Cu2LuO4Sc [P-3m1, No. 164] by ML-HSE06 → predicted electronic band gap 3.80 eV
LaBe3Sn3As7 [I-4m2] by ML-HSE06 → predicted electronic band gap 0.61 eV
SrCe2Te4 [I-42d] by ML-HSE06 → predicted electronic band gap 2.14 eV
ordered Ge0.5Si0.5As [Cmcm, No. 63] by ML-HSE06+D3 → predicted electronic band gap 0.84 eV